Surrogate-model predictions

{"formula": "2H-MoS2", "sg": "P63/mmc", "case": "complex of vanadium in an interstitial position and chromium in an interstitial position", "xc": "ML-estimated hybrid DFT (HSE06)", "Eb for (Cr_i-vanadium_i)^{••} formed from Cr_i^{•} + vanadium_i^{•} (positive if bound) [eV]": 0.27}
{"formula": "monoclinic ZrO2", "case": "(v_Zr + Cd_Zr) complex", "xc": "ML-estimated hybrid DFT (HSE06)", "Eb for (Cd_Zr-v_Zr)^{×} formed from Cd_Zr^{×} + v_Zr^{×} (positive if bound) [eV]": 1.08}
{"formula": "hafnon (HfSiO4)", "case": "(W_Si + F_O) complex", "xc": "surrogate hybrid DFT (HSE06)", "Eb for (F_O-W_Si)^{•••} formed from F_O^{•} + W_Si^{••} (positive if bound) [eV]": -0.7}
{"formula": "rock-salt MgO", "case": "(N_O + Hf_Mg) complex", "xc": "surrogate hybrid DFT (HSE06)", "Eb for neutral pair from neutral constituents (positive if bound) [eV]": 4.47}
{"formula": "sinoite (Si2N2O)", "case": "(F_N + B_Si) complex", "xc": "ML-hybrid DFT (HSE06)", "Eb for neutral pair from neutral constituents (positive if bound) [eV]": 3.92}
{"formula": "Ge-I", "case": "(Cr_i + Cr_i) complex", "xc": "ML-hybrid DFT (HSE06)", "Eb for (Cr_i-Cr_i)^{••} formed from Cr_i^{•} + Cr_i^{•} (positive if bound) [eV]": 0.59}
{"formula": "θ-Al2O3", "sg": "C2/m", "case": "Cu on Al's site next to Ta on Al's site", "xc": "ML-estimated hybrid DFT (HSE06)", "Eb for (Cu_Al-Ta_Al)′ formed from Cu_Al′′ + Ta_Al^{•} (positive if bound) [eV]": 1.42}
{"formula": "cubic GaAs", "case": "(Cd_Ga + B_Ga) complex", "xc": "ML-estimated hybrid DFT (HSE06)", "Eb for (B_Ga-Cd_Ga)′ formed from B_Ga^{×} + Cd_Ga′ (positive if bound) [eV]": 0.11}
{"formula": "α-quartz SiO2", "sg": "P3221", "case": "(Li_i + C_Si) complex", "xc": "estimated hybrid DFT (HSE06)", "Eb for Fermi energy at mid-gap (positive if bound) [eV]": 0.23}
{"formula": "wurtzite GaN", "sg": "P63mc", "case": "(Si_N + As_N) complex", "xc": "ML-hybrid DFT (HSE06)", "Eb for neutral pair from neutral constituents (positive if bound) [eV]": 0.56}
{"formula": "diamond cubic Si", "case": "(Ni_i + v_Si) complex", "xc": "ML-estimated hybrid DFT (HSE06)", "Eb for (v_Si-Ni_i)^{•} formed from v_Si^{•} + Ni_i^{×} (positive if bound) [eV]": 1.3}
{"formula": "cubic BAs", "sg": "F-43m", "case": "(Li_i + Si_As) complex", "xc": "ML-estimated hybrid DFT (HSE06)", "Eb for (Si_As-Li_i)^{×} formed from Si_As′ + Li_i^{•} (positive if bound) [eV]": 0.65}
{"formula": "zinc-blende SiGe", "case": "(Ni_i + Cr_i) complex, ordered alloy", "xc": "surrogate hybrid DFT (HSE06)", "Eb for Fermi energy at the conduction band edge (positive if bound) [eV]": 0.42}
{"formula": "rutile SnO2", "sg": "P42/mnm", "case": "(Se_O + Hf_Sn) complex", "xc": "ML-hybrid DFT (HSE06)", "Eb for neutral pair from neutral constituents (positive if bound) [eV]": -0.08}
{"formula": "cubic ZnSe", "case": "(Cr_i + Si_Se) complex", "xc": "surrogate hybrid DFT (HSE06)", "Eb for neutral pair from neutral constituents (positive if bound) [eV]": 2.2}
{"formula": "bixbyite In2O3", "case": "(Mo_In + Ca_In) complex", "xc": "ML-estimated hybrid DFT (HSE06)", "Eb for (Ca_In-Mo_In)^{••} formed from Ca_In′ + Mo_In^{•••} (positive if bound) [eV]": 1.37}
{"formula": "monoclinic HfO2", "case": "(C_i + Ba_Hf) complex", "xc": "surrogate hybrid DFT (HSE06)", "Eb for (Ba_Hf-C_i)′′ formed from Ba_Hf′′ + C_i^{×} (positive if bound) [eV]": 0.93}
{"formula": "β-Si3N4", "sg": "P63/m", "case": "(Te_N + Li_Si) complex", "xc": "estimated hybrid DFT (HSE06)", "Eb for Fermi energy at mid-gap (positive if bound) [eV]": 3.1}
{"formula": "rutile TiO2", "sg": "P42/mnm", "case": "F on O's site next to interstitial Li", "xc": "ML-predicted hybrid DFT (HSE06)", "Eb for (F_O-Li_i)^{••} formed from F_O^{•} + Li_i^{•} (positive if bound) [eV]": -0.05}
{"formula": "4H-SiC", "case": "complex of vanadium in an interstitial position and a germanium substitutional on silicon", "xc": "ML-hybrid DFT (HSE06)", "Eb for Fermi energy at the valence band edge (positive if bound) [eV]": -0.02}
{"formula": "hexagonal La2O3", "sg": "P-3m1", "case": "(Cr_i + Na_La) complex", "xc": "ML-estimated hybrid DFT (HSE06)", "Eb for (Na_La-Cr_i)^{•} formed from Na_La′′ + Cr_i^{•••} (positive if bound) [eV]": 1.69}
{"formula": "HfZrO4", "sg": "Pc", "case": "(Ti_Hf + As_Zr) complex, ordered alloy", "xc": "ML-predicted hybrid DFT (HSE06)", "Eb for Fermi level at the host's own trapped hole's level (positive if bound) [eV]": 0.2}
{"formula": "2H-WS2", "sg": "P63/mmc", "case": "N on S's site next to Ni on W's site", "xc": "surrogate hybrid DFT (HSE06)", "Eb for (N_S-Ni_W)′′ formed from N_S′ + Ni_W′ (positive if bound) [eV]": -0.48}
{"formula": "cubic ZnS", "case": "(Lu_Zn + Be_Zn) complex", "xc": "ML-hybrid DFT (HSE06)", "Eb for (Be_Zn-Lu_Zn)′ formed from Be_Zn^{×} + Lu_Zn′ (positive if bound) [eV]": 0.26}
{"formula": "BN", "sg": "F-43m", "case": "Hf on B's site next to Si on B's site", "xc": "ML-estimated hybrid DFT (HSE06)", "Eb for (Hf_B-Si_B)^{••} formed from Hf_B^{•} + Si_B^{•} (positive if bound) [eV]": -0.7}
{"formula": "InGaZnO4", "sg": "P2/m", "case": "Si on In's site next to Zr on Ga's site, an ordered alloy", "xc": "estimated hybrid DFT (HSE06)", "Eb for (Si_In-Zr_Ga)^{••} formed from Si_In^{•} + Zr_Ga^{•} (positive if bound) [eV]": -0.05}
{"formula": "cubic Y2O3", "case": "(O_i + K_Y) complex", "xc": "ML-predicted hybrid DFT (HSE06)", "Eb for neutral pair from neutral constituents (positive if bound) [eV]": 1.44}
{"formula": "2H-WSe2", "sg": "P63/mmc", "case": "(Zr_W + As_Se) complex", "xc": "ML-hybrid DFT (HSE06)", "Eb for (As_Se-Zr_W)′′′ formed from As_Se′ + Zr_W′′ (positive if bound) [eV]": -1.11}
{"formula": "cubic Sc2O3", "sg": "Ia-3", "case": "(Fe_i + Fe_i) complex", "xc": "surrogate hybrid DFT (HSE06)", "Eb for (Fe_i-Fe_i)′′ formed from Fe_i′ + Fe_i′ (positive if bound) [eV]": 0.71}
{"formula": "cubic diamond (C)", "case": "(v_C + Pt_C) complex", "xc": "estimated hybrid DFT (HSE06)", "Eb for (Pt_C-v_C)′′′ formed from Pt_C′′ + v_C′ (positive if bound) [eV]": 7.6}
{"formula": "zircon-type ZrSiO4", "case": "(Zn_Si + Y_Zr) complex", "xc": "estimated hybrid DFT (HSE06)", "Eb for Fermi energy at the valence band edge (positive if bound) [eV]": 0.43}
{"formula": "wurtzite ZnO", "sg": "P63mc", "case": "(Ta_Zn + N_O) complex", "xc": "estimated hybrid DFT (HSE06)", "Eb for (N_O-Ta_Zn)^{••} formed from N_O′ + Ta_Zn^{•••} (positive if bound) [eV]": 2.22}